Estimates, from a fitted model

Columns: ML-estimated fundamental gap [eV]; ML-estimated fusion temperature [K]; ML-estimated Vickers hardness [gigapascals]; ML-estimated linear thermal expansion coefficient [ppm/K]; ML-estimated energy of formation [eV/atom]
Pr0.7Tb0.3In3S6: 1.24, 1348, 2.5, 13.1, -1.15
Bi3GaO6: 2.88, 1235, 4.7, 11.2, -1.44
Ta2NbAl3O12: 4.60, 1973, 13, 4.5, -3.24
H2Zr0.75Hf0.25N2: 2.80, 1258, 5.6, 11.8, -0.88
KAl0.97Te1.03O6: 3.90, 1411, 6.0, 10.7, -1.95
RbSb(SO4)2: 4.62, 779, 2.2, 24.0, -1.67
NaRuClO6: 1.82, 597, 2.6, 28.0, -0.76
Lu2MoS0.1O5.9: 3.06, 1858, 7.1, 7.8, -3.08